Task: estimate the ML-r²SCAN result for the (101) surface plane of H5K3O14P4 (C2/c).
Answer: surface energy 0.26 J/m²

Q: What does ML-r²SCAN give for amorphous H36Zr33Si18O13 at 2.329 g/cm³ (remark: a learned potential made the glass)?
A: The zero-frequency dielectric constant is 18.5.

Task: estimate the ML-r2SCAN with hybrid band edges result for Nb0.9Hf0.1O2.45 on top of SiGe (remark: a learned potential made the glass; this method failed a lab check).
Answer: conduction-edge offset (barrier for electrons) 0.49 eV

Task: estimate the ML-r²SCAN result for LiPbPd6 (P6_3/mmc).
Answer: heat of formation -0.25 eV atom⁻¹

Q: What does ML-r²SCAN give for Ag2GeS2Te (P-4m2) (temperature: 300)?
A: The κ_L (avg., isotopically pure, 300 K, r2SCAN-BTE) is 0.54 W m-1 K-1.

Q: What does ML-r²SCAN give for CaGe10N22Ta2Zn7 (C2/m)?
A: The heat of formation is -0.37 eV atom⁻¹.

Q: What does ML-r2SCAN+rVV10 give for AgAlSe2(101) covered by rhombohedral CuAlO2(01-12) (remark: this method failed a lab check)?
A: The W_sep is 0.74 J/m².

Q: What does ML-r²SCAN give for the (10-14) surface plane of CoRe4Ta4Ti (R-3m)?
A: The surface energy is 3.37 J/m².

Task: estimate the ML-r2SCAN with HSE06 band edges result for a W-for-Ta substitution (W(Ta)) in aluminum tantalate (I4_1md) (remark: further charges may be stable).
Answer: (0/1-) CTL above the VBM 4.17 eV

Task: estimate the ML-r²SCAN result for Ba2Bi2O5 (P2_1/m).
Answer: r2SCAN-calculated ε_inf 4.23

Task: estimate the ML-r2SCAN+rVV10 result for a-SnSiWOx (Sn:Si:W = 66:24:10) (remark: a learned potential made the glass).
Answer: E-modulus 91 GPa

Task: estimate the ML-HSE result for Y16AlTl8In7Se32 (P-4m2).
Answer: estimated VBM–CBM gap 0.37 eV